Within ML-r²SCAN shifted to the HSE06 gap, Rb2Be3SiAs4 (C222) is found to have an estimated absorption onset energy minus bandgap of 0.456 eV.
ScNi2Ir (P4/mmm) was studied in ML-r²SCAN, where its imaginary part of the interband dielectric function at 2 eV equals 26.6.
Within ML-r²SCAN, LaMoSbO6 (P21/c) is found to have a specific heat at constant volume at 298 K of 0.386 kJ/(kg K).
TlPO4 (P-31m) was studied in ML-r²SCAN shifted to the HSE06 gap, where its direct absorption onset at α = 10 μm⁻¹ equals 4.19 eV.